Values estimated by a neural network for real and hypothetical materials (not simulated directly)

Crystal  Theory  Remark  Work of separation [J/m²]
tetragonal lanthanum oxytelluride (102)/tetragonal dihafnium silicide (101) interface  ML-r²SCAN+rVV10  this method failed a lab check  1.51